Estimates, from a fitted model

# ML-estimated lattice thermal conductivity [W/(m K)]; ML-estimated volume per atom [Å³]; ML-estimated Debye temperature [K]
Ca3.86Ho0.14Bi3: 0.9, 31.7, 176
MgIn2Te2S2: 2.4, 28.9, 194
CaGa4Ni: 3.5, 17.45, 327
CoP0.06Sb0.94Ta0.81: 3.0, 17.44, 338
NbSiRu2: 9, 13.93, 429
MgCuS2: 4.8, 19.04, 317
Ca0.085Nb0.765CoSb: 3.6, 17.75, 366
KCdAs: 1.8, 27.7, 217